Estimates for ideal, clean interfaces

formula & method & remark & work of separation [J/m²] \\
\hline
VB(010)/Fe$_{4}$N(100) & ML-r2SCAN+rVV10 & - & 5.72 \\
Ga(010)/SrO-terminated SrTiO$_{3}$(001) (cubic perovskite type) & ML-r2SCAN+rVV10 & this method failed a lab check: a work of adhesion's change between two substrates & 0.67 \\
Pm-3m TbHg(110) on Pnma Ca2SiO4(010) & ML-r2SCAN+rVV10 & this method failed a lab check: work of separation & 1.5 \\
TiSi(110)/CsCl(110) & ML-r2SCAN+rVV10 & this method failed a lab check: work of separation & 0.64 \\
MoP(10-10)/ZrN(100) & ML-r2SCAN+rVV10 & - & 2.98 \\
Na(110)/Mo-terminated Mo$_{3}$Si(110) (A15 type) & ML-r2SCAN+rVV10 & this method has passed no lab check, and failed one on pairs that react & 1.42 \\
Pm-3m Cu3Au(110) on P21/m ZrSe3(001) & ML-r2SCAN+rVV10 & this method failed a lab check: work of separation & 1.43 \\
SrCuAs(0001)/HfS$_{2}$(0001) & ML-r2SCAN+rVV10 & - & 0.97 \\
Ru$_{2}$Si(010)/Sr$_{2}$GeSe$_{4}$(010) & ML-r2SCAN+rVV10 & this method failed a lab check: work of separation & 1.3 \\
Ni$_{3}$B(010)/AuZn(110) & ML-r2SCAN+rVV10 & - & 3.76 \\
TiSi$_{2}$(010) [Cmcm]/TiS$_{3}$(101) & ML-r2SCAN+rVV10 & this method failed a lab check: work of separation & 2.24 \\
Fm-3m TiC(100) on P63/mmc Dy(10-10) & ML-r2SCAN+rVV10 & - & 2.56 \\
Ni$_{2}$Si(001)/Hf(0001) & ML-r2SCAN+rVV10 & - & 4.86 \\
P2/c InNbO4(110) on Pnma Ca2Si(011) & ML-r2SCAN+rVV10 & - & 2.22 \\
Ce(111)/MgWO$_{4}$(−111) (wolframite type) & ML-r2SCAN+rVV10 & this method failed a lab check: a work of adhesion's change between two substrates & 2.37 \\
NbP(101)/CoCr$_{2}$O$_{4}$(110) & ML-r2SCAN+rVV10 & this method failed a lab check: work of separation & 2.71 \\
Mo$_{2}$GaC(0001)/Na(100) & ML-r2SCAN+rVV10 & - & 1.6 \\
Pm-3m TaIr3(111) on C2/m Zn2V2O7(110) & ML-r2SCAN+rVV10 & this method failed a lab check: work of separation & 1.73 \\
BaAg$_{5}$(10-10)/TiRe(100) & ML-r2SCAN+rVV10 & - & 2.84 \\
VB$_{2}$(10-11)/Na$_{2}$O(111) & ML-r2SCAN+rVV10 & this method failed a lab check: work of separation & 0.6 \\
MoP(10-10)/c-BN(100) & ML-r2SCAN+rVV10 & this method failed a lab check: work of separation & 1.54 \\
La(001)/C(110) (diamond structure) & ML-r2SCAN+rVV10 & this method failed its lab check & 3.76 \\
TaN(10-11) [P-6m2]/Sr$_{2}$TiO$_{4}$(001) & ML-r2SCAN+rVV10 & this method failed a lab check: work of separation & 2.61 \\
Cu$_{2}$SnTe$_{3}$(010)/Rb$_{2}$PbCl$_{6}$(110) & ML-r2SCAN+rVV10 & this method failed a lab check: work of separation & 0.47 \\
Ir$_{2}$Si(010)/NbB(010) & ML-r2SCAN+rVV10 & - & 5.24 \\
Pm-3m YPt3(100) on Cmc21 Cs2Se3(010) & ML-r2SCAN+rVV10 & this method failed a lab check: work of separation & 1.48 \\
Pm-3m FeRh(111) on Pm-3m SrMg(100) & ML-r2SCAN+rVV10 & - & 3.17 \\
La(001)/B-terminated Mo$_{2}$B(001) (CuAl2 type) & ML-r2SCAN+rVV10 & this method has passed no lab check, and failed one on pairs that react & 2.94 \\
P63/mmc Be(0001) on Fm-3m LaS(100) & ML-r2SCAN+rVV10 & - & 1.79 \\
YNi$_{2}$(111)/NiMnSb(100) & ML-r2SCAN+rVV10 & - & 3.31 \\
Sc(0001) on RhSi(110) (FeSi structure) & ML-r2SCAN+rVV10 & this method has passed no lab check, and failed one on pairs that react & 3.72 \\
Ba(110)/Al-terminated Ti$_{2}$AlC(0001) (211 MAX type) & ML-r2SCAN+rVV10 & this method has passed no lab check, and failed one on pairs that react & 1.49 \\